Estimated by a model fitted to DFT

Formula, Case, Functional, Remark, Result
monoclinic ZrO2, complex of a Ge_Zr substitution and sodium at a zirconium site, estimated HSE06, -, pair binding energy (Ge_Zr(+1) + Na_Zr(-1) → Ge_Zr–Na_Zr(0)) 1.07 eV
polar orthorhombic HfO2, Al on Hf's site next to a vacancy of Hf, ML-predicted HSE06, -, pair binding energy at total charge -3 0.48 eV
rhombohedral lanthanum aluminium oxide, Mg incorporated on the Al sublattice complexed with interstitial vanadium, ML-predicted HSE, shallow levels aren't counted, (-/2-) level relative to the valence band maximum 5.22 eV
wurtzite zinc oxide, vanadium interstitial adjacent to substitutional C on the Zn site, ML-HSE06 hybrid DFT, -, binding energy (positive if they attract) (C_Zn(0) + vanadium_i(+1) → C_Zn–vanadium_i(+1)) 2.13 eV